Values estimated by a neural network for materials that may not exist:

CuGeS<sub>3</sub> (space group C2/m)
functional: ML-HSE06 hybrid DFT
estimated E<sub>gap</sub>: 0.8 eV

Si<sub>7</sub>Sn<sub>18</sub>Se<sub>29</sub>S<sub>3</sub> (space group C2)
functional: ML-DD-r2SCANH with spin-orbit coupling
estimated E<sub>gap</sub>: 1.6 eV